Estimated by a model fitted to DFT

{"compound": "tetragonal zirconium dioxide", "system": "V_Zr-mediated Ge_Zr diffusion, net charge -4", "method": "ML-predicted HSE06", "migration barrier [eV]": 2.93}
{"compound": "rock-salt tantalum carbide", "system": "V_Ta-mediated Si_Ta diffusion", "method": "ML-predicted r²SCAN", "migration barrier [eV]": 4.75}
{"compound": "Ge", "space_group": "Fd-3m", "system": "Mo migration by the interstitial mechanism, diamond-cubic, charge +2", "method": "ML-HSE06", "migration barrier [eV]": 1.14}
{"compound": "silicon", "system": "V_Si-mediated Ta_Si diffusion, net charge 0", "method": "ML-r²SCAN", "migration barrier [eV]": 2.32}